Within ML-r2SCAN+rVV10, a-Si0.53Sc0.47O1.765 (remark: a learned potential made the glass) is found to have a formation energy of -3.32 eV atom⁻¹.
GaV2MgSr2O8 (space group P21/m) was studied in ML-r²SCAN, where its ε∞ (r2SCAN) equals 5.00.
Within ML-r²SCAN, TlKCO3 (space group P-3m1) (remark: without LO-TO splitting) is found to have a highest Γ-point phonon frequency of 1463 cm⁻¹.
Within ML-r2SCAN+U and HSE06, Ce8CuB2Mo2O24 (space group Cc) is found to have an ε_inf of 5.42.
Within ML-r2SCAN+U, RaMnV2S8 (space group C2/m) is found to have an electron effective mass m* of 2.56 mₑ.
SrZnC2O6 (space group R-3) was studied in ML-r²SCAN, where its electron effective mass m* equals 0.90 mₑ.
Within ML-r²SCAN, YK3P2 (space group Ibam) is found to have a heat of formation of -0.82 eV atom⁻¹.
Within ML-r2SCAN+rVV10, CuZn(110) on N-ended Ta2N(−12−11) (remark: this method failed a lab check) is found to have a work of separation of 2.65 J/m^2.
Within an ML model of a dielectric-dependent hybrid+SOC, the β-Al1.25Ga0.75O3/β-Al0.25In0.5Ga1.25O3 interface on β-Ga2O3(001) (remark: this method failed a lab check) is found to have a conduction band lineup (β-Al0.25In0.5Ga1.25O3 measured from β-Al1.25Ga0.75O3) of -1.29 eV.
Within ML-r2SCAN+rVV10, Ir8As8Te3Se5 (space group R3) is found to have a mean κ_lat at 300 K with no phonon–isotope scattering (r2SCAN phonon BTE) of 16.4 W m⁻¹ K⁻¹.
the crystalline Nb3Al/amorphous SiO2 interface was studied in ML-r²SCAN (remark: a learned potential made the glass), where its unrelaxed W_sep equals 1.95 J/m^2.
Within ML-r2SCAN+rVV10, MoS2 monolayer/Co(0001) is found to have an unrelaxed work of adhesion of 1.32 J/m^2.
Within ML-PBEsol, the (101) surface plane of GaPd2Ce (space group Pnma) is found to have a work function Φ of 2.94 eV.
Se at infinite dilution in W was studied in ML-r²SCAN, where its enthalpy of solution from the pure element equals 3.00 eV.
Within ML-r2SCAN+rVV10 with HSE06 band edges, Bi(0001) on Y2Si2O7(111) is found to have an electron barrier height of 3.00 eV.
AlIF2 (space group Pc) was studied in ML-r²SCAN, where its predicted band-gap energy equals 3.37 eV.